Machine-learning estimates for real and hypothetical materials (not first-principles results)

Pm-3m LaMg(100) on P-3m1 ThCu2P2(0001) / ML-r2SCAN+rVV10 with HSE06 band edges (remark: this method failed a lab check) / φ_Bn -0.06 eV
CsTl2TaSe4 (space group No. 121) / ML-r2SCAN+rVV10 / m_h* 0.89 mₑ